Estimates from a network trained on simulations for known or invented materials:

At the ML-r2SCAN+rVV10 level, a RuSi(110) [P2_13]/NbIr3(111) [Pm-3m] junction (remark: this method failed a lab check) shows a work of separation (WoS) of 4.84 J m⁻².
At the ML-r2SCAN+rVV10 level, a Na(110) [Im-3m]/Pd2Si(0001) [P-62m] junction (remark: this method failed a lab check) shows a work of separation (WoS) of 1.54 J m⁻².
At the ML-r2SCAN+rVV10 level, a LiO(11-20) [P6_3/mmc]/CdS(110) [F-43m] junction (remark: this method failed a lab check) shows a work of separation (WoS) of 0.70 J m⁻².
According to ML-r2SCAN+rVV10, an In(101) [I4/mmm]/PdSi(101) [Pnma] junction (remark: this method failed a lab check) has a work of separation (WoS) of 1.84 J m⁻².
According to ML-r2SCAN+rVV10, P6422 TaSi2(10-10) on I-42d CuGaSe2(101) (remark: this method failed a lab check) has a work of separation (WoS) of 1.68 J m⁻².
According to ML-r2SCAN+rVV10, a RuO2(110) [P4_2/mnm]/TiAl3(101) [I4/mmm] junction (remark: this method failed a lab check) has a work of separation (WoS) of 4.54 J m⁻².
At the ML-r2SCAN+rVV10 level, a BaTiO3(010) [Amm2]/MgSc2S4(110) [Fd-3m] junction (remark: this method failed a lab check) shows a work of separation (WoS) of 1.27 J m⁻².
According to ML-r2SCAN+rVV10, a HfO2(111) [Fm-3m]/La2O3(01-11) [P-3m1] junction (remark: this method failed a lab check) has a work of separation (WoS) of 1.68 J m⁻².
According to ML-r2SCAN+rVV10, a Th(100) [Fm-3m]/KI(100) [Fm-3m] junction (remark: this method failed a lab check) has a work of separation (WoS) of 0.37 J m⁻².
At the ML-r2SCAN+rVV10 level, a MgWO4(010) [P2/c]/TbVO4(100) [I4_1/amd] junction (remark: this method failed a lab check) shows a work of separation (WoS) of 0.95 J m⁻².
According to ML-r2SCAN+rVV10, an Ag(100) [Fm-3m]/AlGaAs2(100) [P-4m2] [zincblende (110)] junction (remark: this method failed a lab check) has a work of separation (WoS) of 1.19 J m⁻².
According to ML-r2SCAN+rVV10, a SrSn(010) [Cmcm]/CeO2(110) [Fm-3m] junction (remark: this method failed a lab check) has a work of separation (WoS) of 1.53 J m⁻².